Surrogate-model predictions

Within surrogate r2SCAN+rVV10, P4/nmm NdOBr(001) with a Pm-3m NbO(100) overlayer (remark: this method failed a lab check: work of separation) is found to have a work of separation (WoS) of 0.74 J/m2.

Within surrogate r2SCAN+rVV10, Pm-3m MgAu(110) with an I4_1md TaAs(103) overlayer is found to have a work of separation (WoS) of 1.45 J/m2.

Pnma GeS(001) on P-31m PbSb2O6(10-12) was studied in surrogate r2SCAN+rVV10, where its work of separation (WoS) equals 0.9 J/m2.

K(110) on TaC(110) (rock salt structure) was studied in surrogate r2SCAN+rVV10 (remark: this method has passed no lab check, and failed one on pairs that react), where its interfacial cleavage energy equals 1.33 J/m2.